# Predictions of a model fitted to DFT (not first-principles results)

## trigonal BaPtSeO6 (space group P312), antisite Pt on the Se sublattice
ML-r²SCAN with HSE06 band edges results
remark: further charges may be stable
(−/0) acceptor level above the valence band: 1.65 eV

## tetragonal SrCdGe2As4 (space group I-4), Li substitutional on Sr
ML-r²SCAN+rVV10 with HSE06 band edges results
remark: further charges may be stable
(−/0) acceptor level above the valence band: 0.01 eV

## Cs2Te3 (space group Cmc21), Cu on Te's site
ML-DD-RSH-CAM results
remark: further charges may be stable
(−/0) acceptor level above the valence band: 1.31 eV

## tetragonal MoSiO4 (space group I41/amd), Nd substitutional on Mo
ML-r²SCAN with HSE06 band edges results
remark: further charges may be stable; 4f levels left out
(−/0) acceptor level above the valence band: 1.04 eV

## cubic Cu3VS4 (space group P-43m), antisite Cu on the vanadium sublattice
ML-r²SCAN with HSE06 band edges results
remark: further charges may be stable
(−/0) acceptor level above the valence band: 0.92 eV

## orthorhombic C2S (Ca2SiO4) (space group Pnma), P substitutional on Si
ML-r²SCAN with HSE06 band edges results
remark: further charges may be stable
(−/0) acceptor level above the valence band: 5.38 eV

## monoclinic K2InAlTe4 (space group P2), Mg substitutional on In
ML-DD-RSH-CAM results
remark: further charges may be stable
(−/0) acceptor level above the valence band: 0.49 eV

## monoclinic RbBa3BiZn2Ge3O14 (space group P21), Rb vacancy
ML-r²SCAN with HSE06 band edges results
remark: further charges may be stable
(−/0) acceptor level above the valence band: 1.10 eV

## tetragonal Na2MgGeSe4 (space group I-42m), Se vacancy
ML-r²SCAN with HSE06 band edges results
remark: further charges may be stable
(−/0) acceptor level above the valence band: 2.26 eV

## cubic diamond (carbon), interstitial H atom
ML-r²SCAN results
remark: further charges may be stable
(−/0) acceptor level above the valence band: 3.33 eV

## KRbTe (space group Pnma), Rb vacancy
ML-r²SCAN+rVV10 with HSE06 band edges results
remark: further charges may be stable
(−/0) acceptor level above the valence band: 0.82 eV

## Bi(HSO3)(SO3) (space group Cc), H vacancy
ML-r²SCAN+rVV10 with HSE06 band edges results
remark: further charges may be stable
(−/0) acceptor level above the valence band: 1.32 eV

## Ca3Al2Si3O12 (space group Ia-3d), In on Al's site
ML-HSE06 results
remark: further charges may be stable
(−/0) acceptor level above the valence band: 6.33 eV

## orthorhombic CdZnSe2 (space group Pmn21), N substitutional on Se
ML-r²SCAN+rVV10 with HSE06 band edges results
remark: further charges may be stable
(−/0) acceptor level above the valence band: 0.06 eV

## orthorhombic AcV2O6(BrO3) (space group Pbcm), antisite vanadium on the Ac sublattice
ML-DD-RSH-CAM results
remark: further charges may be stable
(−/0) acceptor level above the valence band: 2.72 eV

## cubic Be4P6ON12 (space group I-43m), antisite N on the O sublattice
ML-HSE06 results
remark: further charges may be stable
(−/0) acceptor level above the valence band: 1.09 eV